A fitted model's guesses for known or invented materials:

[ML-r2SCAN] Ga4Pd4Mg3 (Immm): resistivity times mean free path along worst axis = 17.6 ×10⁻¹⁶ Ω m²